# Machine-learning estimates for materials that may not exist (not simulated directly)

Compound; Symmetry; Method; Static k value
Ba3Mg2Nb2V2O13; Cc; ML-r2SCAN and HSE06; 27.2
U3ZnNa4N8; R-3m, no. 166; ML-r²SCAN; 27.7
CaCoF4; I41/a; ML-r2SCAN+U and HSE06; 11.1
RuSnMnO6; P42nm, no. 102; ML-r²SCAN; 20.8
W13Mo3Sn3Se12S23; P-1, no. 2; ML-r2SCAN and r2SCAN+rVV10; 14.2
Ga3Ca12SbP10; Cmmm, no. 65; ML-r2SCAN and r2SCAN+rVV10; 16.3
GaYO3; P63cm, no. 185; ML-r²SCAN; 12.7
sodium hexafluoroantimonate(V) (NaSbF6); P-31c, no. 163; ML-r²SCAN; 4.03
GaTaB4O10; P4/ncc; ML-r2SCAN+U and HSE06; 8.4
BiHg2Sb2Br; P21/m, no. 11; ML-r2SCAN and r2SCAN+rVV10; 24.3
GaAlAg2Te4; I-4, no. 82; ML-r2SCAN and r2SCAN+rVV10; 10.7
Ga2Cd2BaN4; Cm, no. 8; ML-r2SCANh; 19.6
cesium trichlorocobaltate(II) (CsCoCl3); Pm-3m, no. 221; ML-r2SCAN+U and HSE06; 7.1
Zr3Ba2O8; C2/m, no. 12; ML-r2SCANh; 17.2
strontium dichromate (SrCr2O7); P42/nmc, no. 137; ML-r²SCAN; 6.20
Ce3La2N6; C2/m, no. 12; ML-r²SCAN; 65.2
Zn20Te5As2Se10S3; Cm; ML-r2SCAN and r2SCAN+rVV10; 10.5
Rb3BS3; P21/c, no. 14; ML-r2SCAN and r2SCAN+rVV10; 6.8
TmCd4InSiS9; Cm; ML-r2SCAN+rVV10; 11.2
Cd3Ti2HfCa6O15; P-1, no. 2; ML-r²SCAN; 34.4
Nd2Si2Pb3O10; Amm2, no. 38; ML-r²SCAN; 25.8
Zn4Be3Te6S; P-1, no. 2; ML-r²SCAN; 9.5
Ga4Y2Sr6O15; C2, no. 5; ML-r²SCAN; 18.4
Zn2Hg2SeS3; Pmn21; ML-r2SCAN and r2SCAN+rVV10; 13.9